Surrogate-model predictions

At the ML-estimated HSE06 level, K_i–Ga_Ti in anatase (TiO2) shows a binding energy (positive if they attract) (Ga_Ti(-1) + K_i(+1) → Ga_Ti–K_i(0)) of 0.29 eV.
According to ML-HSE06, Y_Ce–As_Ce in fluorite CeO2 has a binding energy (positive if they attract) (As_Ce(+1) + Y_Ce(+1) → As_Ce–Y_Ce(+2)) of 0.59 eV.
At the ML-estimated HSE06 level, Pd_C–Bi_Si in 4H-SiC (P6_3mc) shows a binding energy (positive if they attract) (Bi_Si(+1) + Pd_C(0) → Bi_Si–Pd_C(+1)) of 0.54 eV.
At the ML-estimated HSE06 level, Mn_i–F_O in MgO (magnesium oxide) (Fm-3m) shows a binding energy (positive if they attract) (F_O(+1) + Mn_i(+4) → F_O–Mn_i(+5)) of -1.65 eV.